# Output of a DFT surrogate (not simulated directly)

Au(110)/HfSe$_3$(101) interface, fit 2
functional: ML-r2SCAN+rVV10
remark: this method failed a lab check
interfacial work of separation: 0.99 J m-2

Nb$_3$B$_4$(001)/BaAgSb(11$\bar{2}$0) interface, fit 3
functional: ML-r2SCAN+rVV10
remark: this method failed a lab check
interfacial work of separation: 2.09 J m-2

Imma BaAg2(011) on Pnma LaBO3(101)
functional: ML-r2SCAN+rVV10
remark: this method failed a lab check
interfacial work of separation: 0.82 J m-2

Ta(100)/BP(110) interface
functional: ML-r2SCAN+rVV10
remark: this method failed a lab check
interfacial work of separation: 3.72 J m-2